Approximate values from a learned model for known or invented materials (not calculations).

Task: estimate the ML-r2SCAN+U and HSE06 result for SrCaCo(PO4)2 (#2).
Answer: electronic part of the relative permittivity (εel) 2.77

Q: What does ML-DFT (r2SCAN) give for HoPO4 (#141)?
A: The electronic part of the relative permittivity (εel) is 3.11.

Q: What does ML-hybrid DFT (HSE06) give for Sr7Tc8O24 (R-3m)?
A: The electronic part of the relative permittivity (εel) is 7.50.

Q: What does ML-DFT (r2SCAN) give for Sr2Ga2SiO7 (#186)?
A: The electronic part of the relative permittivity (εel) is 3.04.

Q: What does ML-DFT (r2SCAN) give for TlCo3O6 (#12)?
A: The electronic part of the relative permittivity (εel) is 7.85.

Q: What does ML-DFT (r2SCAN) give for Ca2ZnWO6 (#225)?
A: The high-frequency dielectric constant ε∞ (r2SCAN) is 4.50.

Task: estimate the ML-DFT (r2SCAN) result for Gd3Au5O12 (P-1).
Answer: electronic part of the relative permittivity (εel) 6.16

Task: estimate the ML-DFT (r2SCAN) result for Cs3RbFe4S8 (P-1).
Answer: high-frequency dielectric constant ε∞ (r2SCAN) 4.92

Q: What does ML-hybrid DFT (HSE06) give for Zr8Ge7PbO24 (#38)?
A: The electronic part of the relative permittivity (εel) is 4.94.

Task: estimate the ML-hybrid DFT (HSE06) result for CaTi5O11 (Pnma).
Answer: electronic part of the relative permittivity (εel) 4.73

Q: What does ML-r2SCANh give for HgAl2GeAs4 (#121)?
A: The electronic part of the relative permittivity (εel) is 11.0.

Q: What does ML-DFT (r2SCAN) give for RbCu2PaS4 (#12)?
A: The electronic part of the relative permittivity (εel) is 6.53.

Q: What does ML-DFT (r2SCAN) give for Ca2Si5As2O15 (#12)?
A: The electronic part of the relative permittivity (εel) is 2.83.

Task: estimate the ML-DFT (r2SCAN) result for Sr6GeO8 (Fm-3m).
Answer: electronic part of the relative permittivity (εel) 3.38

Q: What does ML-hybrid DFT (HSE06) give for SrCaZnAsP (Cmc21)?
A: The electronic part of the relative permittivity (εel) is 8.4.

Q: What does ML-r2SCAN and r2SCAN+rVV10 give for SrAcLiTeSe2 (#63)?
A: The electronic part of the relative permittivity (εel) is 5.51.